ML-r2SCAN+rVV10 predicts that monoclinic RbCa2K2Cl7 (space group P21/c) has an electron effective mass of 0.48 m₀.
ML-r2SCAN predicts that orthorhombic Sr2YCu2InO7 (space group Ima2) has an electron effective mass of 0.97 m₀.